Surrogate-model predictions

With ML-estimated HSE06, we obtain for S at a C site next to S on the C site in 4H-SiC a binding energy for all-neutral constituents of 0.27 eV. With ML-HSE06, we obtain for Zr at a site normally held by Ga and a single Fe atom replacing Ga on neighbouring sites in In0.5Ga0.5As, with In and Ga in alternate (001) planes (the real alloy is mostly random) a binding energy associated with Fe_Ga(-1) + Zr_Ga(+1) → Fe_Ga–Zr_Ga(0) of 0.36 eV. Calculations on a complex of Na at an Al site and Zn in place of one Al atom in wurtzite AlN in P63mc with ML-predicted HSE06 yield a binding energy of the complex formed via Na_Al(+1) + Zn_Al(0) → Na_Al–Zn_Al(+1) of 0.43 eV. With ML-HSE06, we obtain for the Cu_i defect next to substitutional Ga on the Ge site in germanium a binding energy, neutral complex from neutral partners of 1.16 eV. Calculations on a complex of a single B atom replacing Zr and interstitial H at nearest-neighbour separation in HfZrO4 in Pc (an ordered alloy) with ML-estimated HSE06 yield a binding energy associated with B_Zr(-1) + H_i(-1) → B_Zr–H_i(-2) of 0.89 eV. Calculations on the Ca_Hf substitutional defect paired with a single As atom replacing Hf at nearest-neighbour distance in monoclinic HfO2 in P21/c with ML-estimated HSE06 yield a binding energy (positive if they attract) (As_Hf(-1) + Ca_Hf(-2) → As_Hf–Ca_Hf(-3)) of -0.07 eV. With ML-HSE06, we obtain for Hf on Ga's site next to Zr on Ga's site in wurtzite GaN a neutral-state association energy of -0.19 eV. Calculations on the nearest-neighbour configuration of F substituting for As and Sb substituting for Ga in zinc-blende GaAs with ML-HSE06 yield a binding energy (Fermi level at mid-gap) of 0.93 eV. With ML-estimated HSE06, we obtain for Si on O's site next to W on Ti's site in rutile TiO2 an energy gain upon Si_O(+6) + W_Ti(+2) → Si_O–W_Ti(+8) of -0.42 eV. Calculations on the Hf_Ga-Nb_Ga complex in β-Ga2O3 in C2/m with ML-estimated HSE06 yield an association energy for Hf_Ga(+1) + Nb_Ga(+2) → Hf_Ga–Nb_Ga(+3) of -0.61 eV. Calculations on the Sc_Si-Li_i pair in diamond cubic Si in Fd-3m with estimated HSE06 yield a binding energy of the complex formed via Sc_Si(-1) + Li_i(+1) → Sc_Si–Li_i(0) of 0.72 eV. Calculations on a Si_Mo substitution beside Se at a S site in molybdenite (MoS2) in P63/mmc with estimated HSE06 yield an energy released by the reaction Se_S(0) + Si_Mo(-1) → Se_S–Si_Mo(-1) of 0 eV. With surrogate HSE06, we obtain for the Cl_S-Lu_W pair in bulk 2H-WS2 a binding energy (positive if they attract) (Cl_S(+1) + Lu_W(-1) → Cl_S–Lu_W(0)) of 0.9 eV. Calculations on a nearest-neighbor pair of a C atom at an interstitial site and Lu substituting for Zn in wurtzite ZnO in P63mc with surrogate HSE06 yield a binding energy of the +1 complex of 0.31 eV. Calculations on a complex of substitutional magnesium on the scandium sublattice and a chlorine interstitial in cubic Sc2O3 in Ia-3 with surrogate HSE06 yield a pair binding energy at total charge +2 of 0.92 eV. With ML-HSE06, we obtain for Si on Y's site next to interstitial N in bixbyite Y2O3 a defect-pair binding energy for Si_Y(+1) + N_i(+2) → Si_Y–N_i(+3) of 1.1 eV. With ML-estimated HSE06, we obtain for the N interstitial and the Ga-on-Si substitution on neighbouring sites in α-quartz SiO2 a binding energy when E_F lies at mid-gap of 0.54 eV. With ML-predicted HSE06, we obtain for B at a Zr site next to a Nb_Zr substitution in monoclinic ZrO2 a binding energy (positive if they attract) (B_Zr(+1) + Nb_Zr(+1) → B_Zr–Nb_Zr(+2)) of 0.17 eV. With estimated HSE06, we obtain for one Sc atom in place of a host In atom next to interstitial K in bixbyite In2O3 in Ia-3 a reaction energy gain for Sc_In(0) + K_i(+1) → Sc_In–K_i(+1) of 0.16 eV. With estimated HSE06, we obtain for the La-on-Al substitution in the first coordination shell of the Zr-on-Al substitution in theta-Al2O3 in C2/m a pair binding energy (La_Al(0) + Zr_Al(0) → La_Al–Zr_Al(0)) of 0.31 eV. With ML-predicted HSE06, we obtain for a nearest-neighbor pair of a Cu_i interstitial and substitutional F on the Te sublattice in sphalerite ZnTe a binding energy (positive if they attract) (F_Te(-1) + Cu_i(+1) → F_Te–Cu_i(0)) of 1.01 eV. With surrogate HSE06, we obtain for substitutional Cd on the In site immediately neighbouring W substituting for In in zinc-blende InP in F-43m an energy lowering upon pairing, Cd_In(-1) + W_In(+3) → Cd_In–W_In(+2) of 0.83 eV. With ML-HSE06, we obtain for a P_Si substitution next to Zr in place of one Si atom in Si2N2O in Cmc21 a reaction energy gain for P_Si(-1) + Zr_Si(-2) → P_Si–Zr_Si(-3) of 0.72 eV. Calculations on the Mg-on-Al substitution directly beside As at a site normally held by La in rhombohedral perovskite LaAlO3 with ML-HSE06 yield a binding energy (positive if they attract) (As_La(-2) + Mg_Al(-1) → As_La–Mg_Al(-3)) of 0.03 eV.